Surrogate-model predictions

{"formula": "beta-Ga₂O₃", "case": "B–O complex (B_{Ga}–Oᵢ)", "xc": "ML-estimated HSE06", "binding energy of the complex (energy released on pairing) for (B_{Ga}–Oᵢ)′′ formed from B_{Ga}× + Oᵢ′′ [eV]": 0.63}
{"formula": "o-HfO₂", "sg": "Pca2₁, no. 29", "case": "Cd–Y complex (Cd_{Hf}–Y_{Hf})", "xc": "ML-estimated HSE06", "binding energy of the complex (energy released on pairing) for (Cd_{Hf}–Y_{Hf})× formed from Cd_{Hf}× + Y_{Hf}× [eV]": 0.72}
{"formula": "zinc-blende GaAs", "sg": "F-43m", "case": "Fe on Ga's site next to interstitial Li", "xc": "ML-estimated HSE06", "binding energy of the complex (energy released on pairing) for (Fe_{Ga}–Liᵢ)• formed from Fe_{Ga}× + Liᵢ• [eV]": 0.12}
{"formula": "monoclinic ZrO₂", "case": "Y–O complex (Y_{Zr}–Oᵢ)", "xc": "surrogate HSE06", "binding energy of the complex (energy released on pairing) for (Y_{Zr}–Oᵢ)•• formed from Y_{Zr}× + Oᵢ•• [eV]": 0.77}
{"formula": "α-quartz SiO₂", "sg": "P3₂21, no. 154", "case": "vacancy–F complex (V_{Si}–Fᵢ)", "xc": "surrogate HSE06", "binding energy of the complex (energy released on pairing) for (V_{Si}–Fᵢ)′′′′′ formed from V_{Si}′′′′ + Fᵢ′ [eV]": -1.56}
{"formula": "wurtzite AlN", "sg": "P63mc", "case": "In on Al's site next to P on Al's site", "xc": "ML-estimated HSE06", "binding energy of the complex (energy released on pairing) for EF = Ev + Eg/2 [eV]": 0.08}
{"formula": "diamond cubic Si", "sg": "Fd-3m", "case": "interstitial Co next to interstitial F", "xc": "ML-estimated HSE06", "binding energy of the complex (energy released on pairing) for EF = Ev + Eg/2 [eV]": 0.48}
{"formula": "ordered Hf₀.₅Zr₀.₅O₂", "sg": "Pc, no. 7", "case": "C–Ca complex (C_{O}–Ca_{Hf}), an ordered alloy", "xc": "estimated HSE06", "binding energy of the complex (energy released on pairing) for (C_{O}–Ca_{Hf})•••• formed from C_{O}•••••• + Ca_{Hf}′′ [eV]": 2.83}